Approximate values from a learned model for possibly hypothetical materials (not first-principles results).

When non-crystalline Si₁₇.₆Al₁₄.₄P₃.₂O₆₄.₈ is calculated with ML-r²SCAN with HSE06's shift (remark: a learned potential made the glass; this method failed a lab check), the predicted optical band gap Eg from the Tauc plot is 6.63 eV. We ran ML-r²SCAN with HSE06's shift on non-crystalline GeAsTeS (atomic ratio Ge:As:Te:S = 3:3:13:81) (remark: a learned potential made the glass; this method failed a lab check) and found that its predicted optical band gap Eg from the Tauc plot is 1.62 eV.